Estimates, from a fitted model

# ML-estimated band gap E_g [electron-volts]; ML-estimated volume per atom [Å³]
Y2O2Te0.98Lu0.02 is 2.1 19.0
SnH$_5$GeI$_{1.56}$Br$_{1.44}$N$_2$ is 2.1 20
Mg0.9Sn0.1O is 5.9 10.0
V$_{0.98}$Ir$_{2.02}$O$_4$ is 0.8 11.0
B$_4$Fe$_3$O$_{12}$Sc is 2.6 9.6
TiP2O3F8 (P21/c) is 4.9 13.9
Cl$_2$MgO$_2$Sr$_2$ is 5.6 18.0
Ca$_{0.95}$Ba$_{0.05}$H$_2$ is 3.9 12.6
Cd$_4$In$_5$RbS$_{12}$ is 2.3 24
NaDy$_{0.98}$Ho$_{0.02}$O$_2$ is 5.8 13.9
TbH2C2O6 is 5.9 10.4
Ba0.94Ca0.06Al2Se4 is 4.1 28
Ba$_2$Sc$_{0.2}$In$_{0.8}$TaO$_6$ is 4.3 14.2
BiClHgS$_2$ is 1.9 24
Er$_4$Ge$_3$O$_{13}$Pb is 4.1 13.5
Bi2Ga4O8.9S0.1 is 2.8 12.8
BCuOS is 3.5 12.5
Pd$_2$RbS$_3$ is 1.5 24
Bi$_2$WO$_{10}$Te$_{1.95}$Si$_{0.05}$ is 3.2 14.5
CeSi$_2$Te$_2$ is 0.78 27
TaNaS2O7 (Cmcm) is 4.3 13.6
LiGa$_{0.49}$In$_{0.51}$Te$_2$ is 1.8 30
AgRhSe$_4$Sn is 0.63 23
Sr$_{0.9}$Ca$_{0.1}$TiO$_3$ is 3.2 11.9
CsYS3O8 is 5.2 16.8
Ba$_3$InSe$_6$Sm is 2.2 30
Sn0.8Ge0.2Se is 0.9 26
CoSnTe$_4$Tl$_2$ is 0.46 30
Cs0.7H0.3GaO2 is 4.8 16.7
Ba2Cd2B4O10 is 4.0 13.2
AuCl6Sb is 2.4 29
P$_2$Rb$_2$S$_{11}$V$_2$ is 1.6 25